Machine-learning estimates, not calculations

* hexagonal Ni3N(0001) on a rhombohedral Bi2Te3(0001) substrate: ML-predicted r2SCAN+rVV10 (remark: this method failed a lab check: work of separation) work of separation 1.69 J/m²
* tetragonal IrO2(101) on a tetragonal TiAl(101) substrate: ML-predicted r2SCAN+rVV10 work of separation 5.22 J/m²
* Pt(001) on AlN(11−20) (wurtzite structure): ML-predicted r2SCAN+rVV10 (remark: this method failed its lab check) work of separation 2.77 J/m²
* tetragonal MnAl(001) on a tetragonal CuGaS2(110) substrate: ML-predicted r2SCAN+rVV10 (remark: this method failed a lab check: work of separation) work of separation 1.85 J/m²
* cubic ScAs(100) on a tetragonal Zr3Ge(100) substrate: ML-predicted r2SCAN+rVV10 work of separation 2.21 J/m²
* Cu3Au(111) on VSi-ended V3Si(001) (A15 structure): ML-predicted r2SCAN+rVV10 (remark: this method has passed no lab check, and failed one on pairs that react) work of separation 3.51 J/m²
* hexagonal Zn(0001) on a cubic CdTe(110) substrate: ML-predicted r2SCAN+rVV10 (remark: this method failed a lab check: work of separation) work of separation 0.44 J/m²
* hexagonal Na3Sb(0001) on a cubic PbTe(100) substrate: ML-predicted r2SCAN+rVV10 work of separation 0.51 J/m²
* P63mc GaN(11-20) on R3c BiAlO3(11-20): ML-predicted r2SCAN+rVV10 work of separation 1.91 J/m²
* orthorhombic IrSi(010) on an orthorhombic YGe(001) substrate: ML-predicted r2SCAN+rVV10 work of separation 2.59 J/m²
* cubic Fe(110) on a tetragonal ZrH2(112) substrate: ML-predicted r2SCAN+rVV10 work of separation 2.87 J/m²
* cubic Pb(100) on a cubic HfB12(100) substrate: ML-predicted r2SCAN+rVV10 work of separation 1.75 J/m²
* orthorhombic Ir3Si4(100) on an orthorhombic SrBi2Ta2O9(100) substrate: ML-predicted r2SCAN+rVV10 (remark: this method failed a lab check: work of separation) work of separation 2.25 J/m²
* cubic NaCl(110) on a rhombohedral InF3(01-12) substrate: ML-predicted r2SCAN+rVV10 work of separation 0.97 J/m²
* cubic Ge(110) on an orthorhombic Na2S5(110) substrate: ML-predicted r2SCAN+rVV10 work of separation 0.72 J/m²
* trigonal Sc2C(0001) on a cubic LuMg(110) substrate: ML-predicted r2SCAN+rVV10 work of separation 2.18 J/m²